Surrogate-model predictions for possibly hypothetical materials

| Compound | Space group | Theory | Clamped-ion dielectric permittivity ε(∞) |
|---|---|---|---|
| Nb₃Ga₃FeN₉ | Cmc2₁, orthorhombic | ML-r2SCANh | 8 |